Estimated by a model fitted to DFT

compound & symmetry & case & method & remark & result \\
\hline
fluorite CaF2 & - & complex formed by a silicon dopant on a calcium site and a titanium dopant on a calcium site (Si_Ca–Ti_Ca) & estimated HSE06 & shallow levels aren't counted & E(2-/0) - E_VBM 8.39 eV \\
monoclinic HfO2 & - & complex formed by an iron interstitial defect and a nitrogen interstitial defect (Fe_i–N_i) & ML-HSE06 & - & E_bind (isolated defects minus complex) for Fe_i^{•} + N_i^{×} ⇌ (Fe_i-N_i)^{•} 1.23 eV \\
GaN & - & complex formed by a carbon dopant on a gallium site and a carbon interstitial defect (C_Ga–C_i) & ML-HSE06 & shallow levels aren't counted & E_CBM - E(2+/3+) 2.16 eV \\
monoclinic ZrO2 & - & complex formed by a tantalum dopant on a zirconium site and a titanium dopant on a zirconium site (Ta_Zr–Ti_Zr) & ML-HSE06 & shallow levels aren't counted & E(0/1+) - E_VBM 3.51 eV \\
AlN & - & complex formed by an arsenic dopant on a nitrogen site and an indium dopant on an aluminum site (As_N–In_Al) & surrogate HSE06 & - & E_bind (isolated defects minus complex) for neutral defects -0.07 eV \\
HfSiO4 & I41/amd & Ti migration by the interstitial mechanism, zircon-type, charge 0 & ML-r2SCAN & - & migration barrier 0.63 eV \\
β-Ga2O3 & C2/m & Cl on O's site next to Sr on Ga's site & estimated HSE06 & - & E_bind (isolated defects minus complex) for Cl_O^{•} + Sr_Ga^{×} ⇌ (Cl_O-Sr_Ga)^{•} 0.25 eV \\
Si & - & complex formed by a chlorine interstitial defect and a copper interstitial defect (Cl_i–Cu_i) & ML-HSE06 & shallow levels aren't counted & E(1+/2+) - E_VBM 0.47 eV \\
rutile TiO2 & P42/mnm & complex formed by a lutetium dopant on a titanium site and a zinc dopant on a titanium site (Lu_Ti–Zn_Ti) & ML-HSE06 & - & E_bind (isolated defects minus complex) for Lu_Ti′ + Zn_Ti′′ ⇌ (Lu_Ti-Zn_Ti)′′′ -0.09 eV \\
4H-SiC & - & complex formed by a palladium dopant on a silicon site and a carbon vacancy defect (Pd_Si–Vac_C) & surrogate HSE06 & - & E_bind (isolated defects minus complex) for Pd_Si′′ + Vac_C^{×} ⇌ (Pd_Si-Vac_C)′′ 2.68 eV \\
2H-MoS2 & P63/mmc & C on S's site next to Sn on Mo's site & ML-predicted HSE06 & - & E_bind (isolated defects minus complex) for neutral defects 0.6 eV \\
A-La2O3 & - & complex formed by a zirconium dopant on a lanthanum site and a manganese interstitial defect (Zr_La–Mn_i) & ML-HSE06 & shallow levels aren't counted & E(3+/4+) - E_VBM 2.1 eV \\
α-quartz GeO2 & - & complex formed by an yttrium dopant on a germanium site and a copper interstitial defect (Y_Ge–Cu_i) & ML-predicted HSE06 & - & E_bind (isolated defects minus complex) for Y_Ge′ + Cu_i′ ⇌ (Y_Ge-Cu_i)′′ 0.2 eV \\
Sc2O3 & Ia-3 & W migration by the interstitial mechanism, bixbyite, charge +3 & ML-predicted r2SCAN & - & migration barrier 2.31 eV \\
cubic Y2O3 & Ia-3 & W on Y's site next to interstitial Li & estimated HSE06 & shallow levels aren't counted & E(2-/1-) - E_VBM 5.37 eV \\
CuAu-I ordered InGaAs2 & - & complex formed by an yttrium dopant on an indium site and a zinc dopant on a gallium site (Y_In–Zn_Ga), atomically ordered alloy & surrogate HSE06 & - & E_bind (isolated defects minus complex) for neutral defects -0.02 eV \\
garnet Y3Al5O12 & - & boron hopping between interstitial positions, charge state -1 & ML-estimated HSE06 & - & migration barrier 1.38 eV \\
GaAs & - & complex formed by a selenium dopant on an arsenic site and an arsenic vacancy defect (Se_As–Vac_As) & ML-estimated HSE06 & - & E_bind (isolated defects minus complex) for Se_As^{•} + Vac_As′ ⇌ (Se_As-Vac_As)^{×} 0.55 eV \\
corundum (Al2O3) & - & complex formed by a boron dopant on an aluminum site and a magnesium dopant on an aluminum site (B_Al–Mg_Al) & surrogate HSE06 & shallow levels aren't counted & E(3-/1-) - E_VBM 7.73 eV \\
zinc-blende ZnS & F-43m & C on Zn's site next to interstitial H & estimated HSE06 & - & E_bind (isolated defects minus complex) for C_Zn^{×} + H_i′ ⇌ (C_Zn-H_i)′ 2.06 eV \\
NiSi2 & Fm-3m & Sb migration by the vacancy mechanism, fluorite-type, on Ni's site, paired with a vacancy of Ni & ML-estimated r2SCAN & - & migration barrier 3.3 eV \\
alpha-quartz SiO2 & - & complex formed by a nitrogen dopant on an oxygen site and a chromium interstitial defect (N_O–Cr_i) & ML-HSE06 & - & E_bind (isolated defects minus complex) for N_O^{×} + Cr_i^{••} ⇌ (N_O-Cr_i)^{••} 1.18 eV \\
MgO & - & complex formed by a beryllium dopant on a magnesium site and a niobium dopant on a magnesium site (Be_Mg–Nb_Mg) & ML-estimated HSE06 & - & E_bind (isolated defects minus complex) for Be_Mg^{×} + Nb_Mg^{•••} ⇌ (Be_Mg-Nb_Mg)^{•••} 0.55 eV \\
Ge & - & complex formed by arsenic at a substitutional site and a nickel interstitial defect (As_Ge–Ni_i) & surrogate HSE06 & - & E_bind (isolated defects minus complex) for Fermi energy at the conduction band edge -0.01 eV \\
AlAs & - & tungsten hopping between interstitial positions, charge state +1 & surrogate r2SCAN & - & migration barrier 1.36 eV \\
sinoite (Si2N2O) & - & complex formed by a nitrogen vacancy defect and an oxygen vacancy defect (Vac_N–Vac_O) & surrogate HSE06 & - & E_bind (isolated defects minus complex) for Vac_N^{×} + Vac_O^{×} ⇌ (Vac_N-Vac_O)^{×} 0.64 eV \\
InGaZnO4 & P2/m & complex formed by an yttrium dopant on a zinc site and an oxygen vacancy defect (Y_Zn–Vac_O), atomically ordered alloy & surrogate HSE06 & shallow levels aren't counted & E_CBM - E(1+/3+) 0.8 eV \\
zircon-type ZrSiO4 & - & complex formed by a nitrogen dopant on an oxygen site and a zirconium-on-silicon antisite (N_O–Zr_Si) & surrogate HSE06 & shallow levels aren't counted & E(0/1+) - E_VBM 1.92 eV \\
fluorite-type CoSi2 & - & silicon-vacancy-assisted migration of silicon-site tin & ML-estimated r2SCAN & - & migration barrier 2.08 eV \\
zinc-blende ZnSe & F-43m & As on Se's site next to a vacancy of Zn & ML-estimated HSE06 & - & E_bind (isolated defects minus complex) for As_Se^{•} + Vac_Zn^{×} ⇌ (As_Se-Vac_Zn)^{•} 1.63 eV \\
beta-Si3N4 & P63/m & complex formed by a strontium dopant on a silicon site and a zirconium dopant on a silicon site (Sr_Si–Zr_Si) & estimated HSE06 & - & E_bind (isolated defects minus complex) for neutral defects 0.65 eV \\
antiferrodistortive SrTiO3 & - & complex formed by a beryllium dopant on a strontium site and a nitrogen dopant on an oxygen site (Be_Sr–N_O) & estimated HSE06 & - & E_bind (isolated defects minus complex) for Fermi energy at the conduction band edge 0.15 eV \\